formula & method & remark & WF_eff [eV] \\
\hline
a-HfO2/crystalline Ir3Mo interface, with 7 interfacial O atoms per nm² & ML-r²SCAN & a learned potential made the glass; this method failed a lab check & 5.72 \\
a-SiO2/Cd interface & ML-r²SCAN & a learned potential made the glass; this method failed a lab check & 3.84 \\
AuMg on amorphous SiO2 & ML-r²SCAN & a learned potential made the glass; this method failed a lab check & 3.48 \\
a-HfO2/LaTa interface, with 7 interfacial O atoms per nm² & ML-r²SCAN & a learned potential made the glass; this method failed a lab check & 3.29 \\
a-SiO2/Zn3Cd interface & ML-r²SCAN & a learned potential made the glass; this method failed a lab check & 3.96 \\
Ni3Be on amorphous ZrO2 with 7 O/nm² between them & ML-r²SCAN & a learned potential made the glass; this method failed a lab check & 5.03 \\
a-ZrO2/largely disordered Al3Lu interface & ML-r²SCAN & a learned potential made the glass; this method failed a lab check & 3.62 \\
a-ZrO2/crystalline YZrN2 interface, with 4.5 interfacial O atoms per nm² & ML-r²SCAN & a learned potential made the glass; this method failed a lab check & 3.76 \\
Sr3Sb on amorphous HfO2 with 7 O/nm² between them & ML-r²SCAN & a learned potential made the glass; this method failed a lab check & 3.42 \\
Ca3Cr on amorphous Al2O3 & ML-r²SCAN & a learned potential made the glass; this method failed a lab check & 3.32 \\
a-ZrO2/crystalline AgMo interface, with 7 interfacial O atoms per nm² & ML-r²SCAN & a learned potential made the glass; this method failed a lab check & 4.68 \\
a-HfO2/crystalline MoWC2 interface, with 2 interfacial O atoms per nm² & ML-r²SCAN & a learned potential made the glass; this method failed a lab check & 4.89 \\